* amorphous Al0.5In0.5O1.29N0.14 on GaN: ML-r²SCAN with hybrid band edges (remark: a learned potential made the glass; this method failed a lab check) electron barrier -0.45 eV